{"formula": "monolayer SnS₂/Pt(100)", "xc": "ML-r2SCAN+rVV10 with HSE06 band edges", "remark": "this method failed a lab check", "electron barrier [eV]": 0.40}
{"formula": "monolayer antimonene on CoSi2(110)", "xc": "ML-r2SCAN+rVV10 with HSE06 band edges", "remark": "this method failed a lab check", "electron barrier [eV]": 0.84}
{"formula": "monolayer BiOI on Cr(110)", "xc": "ML-r2SCAN+rVV10 with HSE06 band edges", "remark": "this method failed a lab check", "electron barrier [eV]": -0.63}
{"formula": "monolayer SnS/In(001)", "xc": "ML-r2SCAN+rVV10 with HSE06 band edges", "remark": "this method failed a lab check", "electron barrier [eV]": 0.81}
{"formula": "monolayer WS₂/Hf(0001)", "xc": "ML-r2SCAN+rVV10 with HSE06 band edges", "remark": "this method failed a lab check", "electron barrier [eV]": 0.83}
{"formula": "monolayer WSSe (Se side down)/ZrSiTe", "xc": "ML-r2SCAN+rVV10 with HSE06 band edges", "remark": "this method failed a lab check", "electron barrier [eV]": 1.62}
{"formula": "monolayer MoSe₂/TiSe₂", "xc": "ML-r2SCAN+rVV10 with HSE06 band edges", "remark": "this method failed a lab check", "electron barrier [eV]": 1.54}
{"formula": "monolayer ZrNCl/W(111)", "xc": "ML-r2SCAN+rVV10 with HSE06 band edges", "remark": "this method failed a lab check", "electron barrier [eV]": -0.07}
{"formula": "monolayer WSe₂/VTe₂", "xc": "ML-r2SCAN+rVV10 with HSE06 band edges", "remark": "this method failed a lab check", "electron barrier [eV]": 1.30}
{"formula": "monolayer WSe₂/RuO₂(110)", "xc": "ML-r2SCAN+rVV10 with HSE06 band edges", "remark": "this method failed a lab check", "electron barrier [eV]": 1.63}
{"formula": "monolayer α-In₂Se₃ (octahedral In down)/VN(100)", "xc": "ML-r2SCAN+rVV10 with HSE06 band edges", "remark": "this method failed a lab check", "electron barrier [eV]": -0.50}
{"formula": "monolayer BiOCl on TiSe2", "xc": "ML-r2SCAN+rVV10 with HSE06 band edges", "remark": "this method failed a lab check", "electron barrier [eV]": 0.79}